A fitted model's guesses for materials that may not exist.

With ML-r2SCAN, we obtain for La2Zr2O7 (P21) a lattice contribution to the thermal conductivity at 300 K (directional average, single isotope per element, r2SCAN + BTE) of 1.57 W/m-K.
Calculations on CsAlSb<sub>4</sub> (cesium aluminum antimonide) (Pnma, orthorhombic) (temperature: 300) with ML-r2SCAN yield a lattice contribution to the thermal conductivity at 300 K (directional average, single isotope per element, r2SCAN + BTE) of 1.50 W/m-K.
With ML-r2SCAN, we obtain for TmIn2O4Cl (Cc) (at 300 K) a lattice thermal conductivity κ<sub>pure</sub> of isotopically pure material of 5.8 W/m-K.
With ML-r2SCAN, we obtain for SmAgO<sub>2</sub> (samarium silver oxide) (R-3m, rhombohedral) a lattice contribution to the thermal conductivity at 300 K (directional average, single isotope per element, r2SCAN + BTE) of 11.1 W/m-K.
With ML-r2SCAN+rVV10, we obtain for Li<sub>2</sub>Se (lithium selenide) (Fm-3m, cubic) (at 300 K) a lattice thermal conductivity κ<sub>pure</sub> of isotopically pure material of 13.4 W/m-K.
Calculations on C<sub>13</sub>H<sub>13</sub>N<sub>3</sub>O<sub>2</sub>S (P-1, triclinic) (at 300 K) with ML-r2SCAN yield a lattice thermal conductivity κ<sub>pure</sub> of isotopically pure material of 1.56 W/m-K.
With ML-r2SCAN+rVV10, we obtain for Ba<sub>3</sub>ScBi<sub>3</sub> intermetallic (P2<sub>1</sub>/c, monoclinic) a lattice contribution to the thermal conductivity at 300 K (directional average, single isotope per element, r2SCAN + BTE) of 0.65 W/m-K.
Calculations on Bi<sub>2</sub>SnSi<sub>2</sub>O<sub>8</sub> (C2/c, monoclinic) (temperature: 300) with ML-r2SCAN yield a lattice contribution to the thermal conductivity at 300 K (directional average, single isotope per element, r2SCAN + BTE) of 1.00 W/m-K.
Calculations on Ba<sub>2</sub>CaO<sub>3</sub> (barium calcium oxide) (P6<sub>3</sub>mc, hexagonal) (temperature: 300) with ML-r2SCAN yield a lattice contribution to the thermal conductivity at 300 K (directional average, single isotope per element, r2SCAN + BTE) of 3.17 W/m-K.
Calculations on Li3BiS3 (P-31m) with ML-r2SCAN yield a lattice contribution to the thermal conductivity at 300 K (directional average, single isotope per element, r2SCAN + BTE) of 2.02 W/m-K.
With ML-r2SCAN+U, we obtain for Ba<sub>3</sub>FeO<sub>4</sub> (barium iron oxide) (R-3c, rhombohedral) (at 300 K) a lattice thermal conductivity κ<sub>pure</sub> of isotopically pure material of 2.36 W/m-K.
Calculations on SiMo<sub>2</sub>O<sub>8</sub> (C2/c, monoclinic) (at 300 K) with ML-r2SCAN yield a lattice thermal conductivity κ<sub>pure</sub> of isotopically pure material of 4.8 W/m-K.
With ML-r2SCAN, we obtain for LiBa2GaO4 (P21/m) (at 300 K) a lattice thermal conductivity κ<sub>pure</sub> of isotopically pure material of 1.81 W/m-K.
With ML-r2SCAN, we obtain for LaFeTeO<sub>6</sub> (P-31c, trigonal) (at 300 K) a lattice thermal conductivity κ<sub>pure</sub> of isotopically pure material of 5.8 W/m-K.
With ML-r2SCAN, we obtain for Al<sub>6</sub>Ga<sub>9</sub>W<sub>5</sub>N<sub>25</sub> (aluminum gallium tungsten nitride) (P-1, triclinic) (temperature: 300) a lattice contribution to the thermal conductivity at 300 K (directional average, single isotope per element, r2SCAN + BTE) of 33 W/m-K.
With ML-r2SCAN+rVV10, we obtain for Zn<sub>3</sub>Cd<sub>3</sub>P<sub>4</sub> (zinc cadmium phosphide) (Ia-3, cubic) a lattice contribution to the thermal conductivity at 300 K (directional average, single isotope per element, r2SCAN + BTE) of 1.19 W/m-K.
Calculations on Cu<sub>2</sub>ZnO<sub>4</sub> (copper zinc oxide) (I4<sub>1</sub>/amd, tetragonal) (at 300 K) with ML-r2SCAN yield a lattice thermal conductivity κ<sub>pure</sub> of isotopically pure material of 26.2 W/m-K.
Calculations on CsRbAt<sub>2</sub>O<sub>6</sub> (Pm, monoclinic) (at 300 K) with ML-r2SCAN yield a lattice thermal conductivity κ<sub>pure</sub> of isotopically pure material of 0.99 W/m-K.
With ML-r2SCAN, we obtain for Y<sub>2</sub>Ge<sub>2</sub>O<sub>7</sub> (P-1, triclinic) (at 300 K) a lattice thermal conductivity κ<sub>pure</sub> of isotopically pure material of 1.89 W/m-K.
Calculations on Ba2HfPtO6 (Fm-3m) (at 300 K) with ML-r2SCAN yield a lattice thermal conductivity κ<sub>pure</sub> of isotopically pure material of 9.9 W/m-K.
Calculations on NaCuC<sub>2</sub> (sodium copper carbide) (P4/mmm, tetragonal) (at 300 K) with ML-r2SCAN yield a lattice thermal conductivity κ<sub>pure</sub> of isotopically pure material of 11.4 W/m-K.
With ML-r2SCAN, we obtain for SrMg<sub>2</sub>Sn<sub>3</sub>O<sub>9</sub> (strontium magnesium tin oxide) (C2, monoclinic) a lattice contribution to the thermal conductivity at 300 K (directional average, single isotope per element, r2SCAN + BTE) of 4.3 W/m-K.
With ML-r2SCAN, we obtain for MgSe (magnesium selenide) (Pm-3n, cubic) (temperature: 300) a lattice contribution to the thermal conductivity at 300 K (directional average, single isotope per element, r2SCAN + BTE) of 6.6 W/m-K.
Calculations on CuAl<sub>3</sub>O<sub>6</sub> (copper aluminum oxide) (R32, rhombohedral) with ML-r2SCAN yield a lattice contribution to the thermal conductivity at 300 K (directional average, single isotope per element, r2SCAN + BTE) of 22.0 W/m-K.
With ML-r2SCAN+rVV10, we obtain for CsGaTiS<sub>4</sub> (cesium gallium titanium sulfide) (P4/n, tetragonal) (temperature: 300) a lattice contribution to the thermal conductivity at 300 K (directional average, single isotope per element, r2SCAN + BTE) of 1.33 W/m-K.
With ML-r2SCAN+rVV10, we obtain for Ba<sub>3</sub>Sn<sub>2</sub>S<sub>7</sub> (barium tin sulfide) (P2<sub>1</sub>/c, monoclinic) a lattice contribution to the thermal conductivity at 300 K (directional average, single isotope per element, r2SCAN + BTE) of 0.53 W/m-K.
With ML-r2SCAN, we obtain for SrGaSnAuSe<sub>4</sub> (P6<sub>3</sub>mc, hexagonal) (temperature: 300) a lattice contribution to the thermal conductivity at 300 K (directional average, single isotope per element, r2SCAN + BTE) of 0.68 W/m-K.
With ML-r2SCAN, we obtain for BaPbP<sub>2</sub>O<sub>7</sub> (Pnma, orthorhombic) (at 300 K) a lattice thermal conductivity κ<sub>pure</sub> of isotopically pure material of 1.03 W/m-K.
With ML-r2SCAN+rVV10, we obtain for chalcopyrite MgSnP<sub>2</sub> a lattice contribution to the thermal conductivity at 300 K (directional average, single isotope per element, r2SCAN + BTE) of 20.6 W/m-K.
With ML-r2SCAN, we obtain for Sr<sub>2</sub>Y<sub>2</sub>Se<sub>5</sub> (strontium yttrium selenide) (P2<sub>1</sub>/m, monoclinic) a lattice contribution to the thermal conductivity at 300 K (directional average, single isotope per element, r2SCAN + BTE) of 2.70 W/m-K.
With ML-r2SCAN, we obtain for ZnSc2Se4 (I-4) a lattice contribution to the thermal conductivity at 300 K (directional average, single isotope per element, r2SCAN + BTE) of 3.4 W/m-K.
Calculations on FeCr<sub>2</sub>TeS<sub>3</sub> (Cm, monoclinic) (at 300 K) with ML-r2SCAN yield a lattice thermal conductivity κ<sub>pure</sub> of isotopically pure material of 2.73 W/m-K.